# Output of a DFT surrogate for known or invented materials (not simulated directly)

ML-r²SCAN+rVV10 run on a-HfO2-SiO2-TiO2 (46 mol% SiO2 and 4 mol% TiO2, balance HfO2) (remark: a learned potential made the glass) finished: elastic modulus = 95 GPa
ML-r²SCAN+rVV10 run on amorphous Sb10Se28Te62 (remark: a learned potential made the glass) finished: elastic modulus = 18.8 GPa
ML-r²SCAN+rVV10 run on amorphous Hf77Si23 oxynitride with 17% N (remark: a learned potential made the glass) finished: elastic modulus = 140 GPa
ML-DFT (r2SCAN) run on Fe58Ta24Zr18 metallic glass (remark: a learned potential made the glass; the modulus is about 15% above a fully relaxed glass's) finished: elastic modulus = 118 GPa
ML-r²SCAN+rVV10 run on a-Se47Sb31Ba22 (remark: a learned potential made the glass) finished: elastic modulus = 24.0 GPa
ML-r²SCAN+rVV10 run on amorphous B36Mg31Al29Si4 oxide (remark: a learned potential made the glass) finished: elastic modulus = 93 GPa
ML-r²SCAN+rVV10 run on amorphous B60Mo20Zn16N4 oxide (remark: a learned potential made the glass) finished: elastic modulus = 43.0 GPa
ML-r²SCAN+rVV10 run on a-Nb2O5-Al2O3-BaO (19.6 mol% Al2O3 and 13.1 mol% BaO, balance Nb2O5) (remark: a learned potential made the glass) finished: elastic modulus = 72 GPa
ML-DFT (r2SCAN) run on Fe52Co26B22 metallic glass (remark: a learned potential made the glass; the modulus is about 15% above a fully relaxed glass's) finished: elastic modulus = 182 GPa
ML-r²SCAN+rVV10 run on a-SnO2-ZnO-MgO-WO3 (20 mol% ZnO, 12 mol% MgO and 4 mol% WO3, balance SnO2) (remark: a learned potential made the glass) finished: elastic modulus = 120 GPa
ML-DFT (r2SCAN) run on W46Al21Y19P14 metallic glass (remark: a learned potential made the glass; the modulus is about 15% above a fully relaxed glass's) finished: elastic modulus = 137 GPa
ML-r²SCAN+rVV10 run on a-In57S37Si6 (remark: a learned potential made the glass) finished: elastic modulus = 39.7 GPa
ML-r²SCAN+rVV10 run on a-Se74As17In9 (remark: a learned potential made the glass) finished: elastic modulus = 16.7 GPa
ML-r²SCAN+rVV10 run on amorphous Si14Te80Se6 (remark: a learned potential made the glass) finished: elastic modulus = 17.4 GPa
ML-DFT (r2SCAN) run on Co61B25Mo14 metallic glass (remark: a learned potential made the glass; the modulus is about 15% above a fully relaxed glass's) finished: elastic modulus = 201 GPa
ML-r²SCAN+rVV10 run on amorphous Si44Al42Zr14 oxide (remark: a learned potential made the glass) finished: elastic modulus = 96 GPa
ML-r²SCAN+rVV10 run on a-P46N32Ti22 (density 2.360 g/cm³) (remark: a learned potential made the glass) finished: elastic modulus = 127 GPa
ML-r²SCAN+rVV10 run on amorphous TiO2-doped La2O3 (24.6 mol% TiO2) (remark: a learned potential made the glass) finished: elastic modulus = 82 GPa
ML-r²SCAN+rVV10 run on a-SiO2-SnO2-ZrO2 (24 mol% SnO2 and 8 mol% ZrO2, balance SiO2) (remark: a learned potential made the glass) finished: elastic modulus = 70 GPa
ML-r²SCAN+rVV10 run on amorphous Sb29Ge7Te64 (remark: a learned potential made the glass) finished: elastic modulus = 21.0 GPa
ML-r²SCAN+rVV10 run on a-Te45Sn28Ag27 (remark: a learned potential made the glass) finished: elastic modulus = 31.1 GPa
ML-DFT (r2SCAN) run on amorphous Fe76Co14Nb10 (remark: a learned potential made the glass; the modulus is about 15% above a fully relaxed glass's) finished: elastic modulus = 148 GPa
ML-DFT (r2SCAN) run on Co65Zr22C13 metallic glass (remark: a learned potential made the glass; the modulus is about 15% above a fully relaxed glass's) finished: elastic modulus = 140 GPa
ML-r²SCAN+rVV10 run on a-Ti81H19 (density 2.102 g/cm³) (remark: a learned potential made the glass) finished: elastic modulus = 98 GPa